Approximate values from a learned model for real and hypothetical materials (not calculations)

ML-HSE06 predicts that Te10H10F4N3NbO (space group #9) has an estimated bandgap of 0.99 eV.